formula	symmetry	theory	conduction-band effective mass [m_e]
Ca7N6Ti	Ibam, no. 72	ML-r²SCAN	0.5
AlO5SiY	Pc, no. 7	ML-r²SCAN+rVV10	0.6